Compound & Theory & Remark & Electron barrier [eV] \\
\hline
β-SiB$_3$ (100) covered by bcc Mo (110) & ML-r2SCAN+rVV10 with HSE06 band edges & this method failed a lab check & 0.87 \\
cubic BP (100) covered by marcasite-type NiSb$_2$ (010), coincidence cell 2 & ML-r2SCAN+rVV10 with HSE06 band edges & this method failed a lab check & 1.27 \\
tetragonal ZrO$_2$ (101) covered by orthorhombic CuTe (001) & ML-r2SCAN+rVV10 with HSE06 band edges & this method failed a lab check & 2.52 \\
P4/mmm FePt(001) on I41/amd TaBO4(110) & ML-r2SCAN+rVV10 with HSE06 band edges & this method failed a lab check & 1.08 \\
cubic PoO$_2$ (111) covered by fcc Al (110) & ML-r2SCAN+rVV10 with HSE06 band edges & this method failed a lab check & -0.41 \\
chalcopyrite MgGeP$_2$ (001) covered by hexagonal Ru (10$\bar{1}$0) & ML-r2SCAN+rVV10 with HSE06 band edges & this method failed a lab check & 1.18 \\
Fm-3m Co2MnSi(111) on R-3c IrF3(0001) & ML-r2SCAN+rVV10 with HSE06 band edges & this method failed a lab check & 1.91 \\
monoclinic HfSe$_3$ (001) covered by hexagonal SrPd$_5$ (10$\bar{1}$0) & ML-r2SCAN+rVV10 with HSE06 band edges & this method failed a lab check & 0.17 \\
orthorhombic Rb$_2$Se$_3$ (010) covered by δ-NbN (100) & ML-r2SCAN+rVV10 with HSE06 band edges & this method failed a lab check & 0.23 \\
monoclinic InTaO$_4$ (110) covered by fcc Cu (111) & ML-r2SCAN+rVV10 with HSE06 band edges & this method failed a lab check & 2.00 \\
stannite Ag$_2$ZnSnS$_4$ (001) covered by tetragonal TiAl (101) & ML-r2SCAN+rVV10 with HSE06 band edges & this method failed a lab check & 0.40 \\
P63/mmc PdTe(10-10) on Fm-3m PbSe(110) & ML-r2SCAN+rVV10 with HSE06 band edges & this method failed a lab check & 0.19 \\
cubic SrSe (100) covered by tetragonal YSi$_2$ (001) & ML-r2SCAN+rVV10 with HSE06 band edges & this method failed a lab check & 1.44 \\
P63/mmc RhTe(10-10) on F-43m GaP(110) & ML-r2SCAN+rVV10 with HSE06 band edges & this method failed a lab check & 1.28 \\
orthorhombic SnS (100) covered by trigonal TiTe$_2$ (0001) & ML-r2SCAN+rVV10 with HSE06 band edges & this method failed a lab check & 1.12 \\
hexagonal AgCoO$_2$ (10$\bar{1}$0) covered by hexagonal Ti$_2$AlC (0001) & ML-r2SCAN+rVV10 with HSE06 band edges & this method failed a lab check & 1.35 \\